Values estimated by a neural network (not simulated directly)

HfCd2Si3SnP8 (I-4, #82) | ML-r²SCAN | largest shear thickness coupling k2: 0 %
Ge7VO16 (P1, #1) | ML-r2SCAN+U and HSE06 | largest shear thickness coupling k2: 3 %
Zn4SnTe5 (I-4, #82) | ML-r2SCAN+rVV10 and PBEsol+U | largest shear thickness coupling k2: 0 %
Rb2NaAc3S6 (Cm) | ML-r²SCAN | largest shear thickness coupling k2: 0 %
WCaNi2O6 (Pmc21, #26) | ML-r²SCAN | largest shear thickness coupling k2: 3 %
Gd4Ti3O12 (P1, #1) | ML-r2SCAN and HSE06 | largest shear thickness coupling k2: 14 %
MgBeZn2Te4 (Pmc21, #26) | ML-r2SCAN+rVV10 and r2SCAN | largest shear thickness coupling k2: 0 %
SrMg2WN4 (Pmn21, #31) | ML-r²SCAN | largest shear thickness coupling k2: 8 %
ordered LiCaGeSb0.5P3.5 (P21, #4) | ML-r2SCAN+rVV10 and r2SCAN | largest shear thickness coupling k2: 1 %
TeO5 (P3m1, #156) | ML-r2SCAN+rVV10 and r2SCAN | largest shear thickness coupling k2: 5 %
Cu2ZnSiTe2Se2 (C2) | ML-r²SCAN | largest shear thickness coupling k2: 0 %
magnesium dimolybdate (P21, #4) | ML-r²SCAN | largest shear thickness coupling k2: 7 %
copper tetraborate (Pmn21, #31) | ML-r²SCAN | largest shear thickness coupling k2: 2 %
Be3ZnTe4 (P-4m2, #115) | ML-r2SCAN+rVV10 and PBEsol+U | largest shear thickness coupling k2: 1 %
AgCd2InS4 (I-4) | ML-r²SCAN | largest shear thickness coupling k2: 6 %
Sr3Al3SbSi2O14 (P321) | ML-r2SCAN+U and HSE06 | largest shear thickness coupling k2: 4 %
Zr7PO16 (P1) | ML-r2SCAN+U and HSE06 | largest shear thickness coupling k2: 11 %
SnB2O3Cl2 (P31m, #157) | ML-r²SCAN | largest shear thickness coupling k2: 9 %
Sr2VOF6 (Cc, #9) | ML-r2SCAN+U and HSE06 | largest shear thickness coupling k2: 3 %
Na2Ta4O11 (Cc, #9) | ML-r²SCAN | largest shear thickness coupling k2: 24 %
Cs2LiAsO4 (Cmc21) | ML-r²SCAN | largest shear thickness coupling k2: 0 %
ordered Mg0.125Zn0.875Se (F-43m, #216) | ML-r²SCAN | largest shear thickness coupling k2: 0 %
Ag3AsO4 (R3c) | ML-r²SCAN | largest shear thickness coupling k2: 5 %
ordered ZnSn0.5Ge0.5P2 (I-4, #82) | ML-r²SCAN | largest shear thickness coupling k2: 0 %
Se12H22CaO14 (C2, #5) | ML-r2SCAN+rVV10 and r2SCAN | largest shear thickness coupling k2: 4 %
Mg4Ta6O19 (I23, #197) | ML-r²SCAN | largest shear thickness coupling k2: 11 %
AgScSe2 (P212121, #19) | ML-r²SCAN | largest shear thickness coupling k2: 0 %
KSnSb (Fmm2, #42) | ML-r2SCAN+rVV10 and r2SCAN | largest shear thickness coupling k2: 2 %
ZrH5C2AsO3 (Cc) | ML-r2SCAN+rVV10 and r2SCAN | largest shear thickness coupling k2: 4 %
BaCa3GeP4 (P21) | ML-r2SCAN+rVV10 and r2SCAN | largest shear thickness coupling k2: 2 %
Y3InTe6 (Cmc21, #36) | ML-r2SCAN+rVV10 and r2SCAN | largest shear thickness coupling k2: 0 %
MgBa2O3 (Cmc21, #36) | ML-r²SCAN | largest shear thickness coupling k2: 10 %